LiGe<sub>2</sub>As<sub>3</sub>O<sub>12</sub> (R-3c) / ML-r²SCAN+rVV10 / estimated E<sub>g</sub>: 3.17 eV
Ge in Cu at 450 K / ML-DFT-r2SCAN / Gibbs free energy of grain boundary segregation: -0.40 eV
alpha-Ca<sub>2</sub>P<sub>2</sub>O<sub>7</sub>, interstitial phosphorus / an ML model of the study of a defect (r²SCAN, against HSE06's band edges) (remark: further charges may be stable) / defect formation energy E<sub>f</sub> (E<sub>F</sub> at midgap, most favorable chemical potentials): 4.53 eV
orthorhombic MoP<sub>2</sub>(111)/trigonal Er<sub>2</sub>O<sub>2</sub>Se(0001) interface / ML-r²SCAN+rVV10 (remark: this method failed a lab check) / work of separation: 1.04 J m-2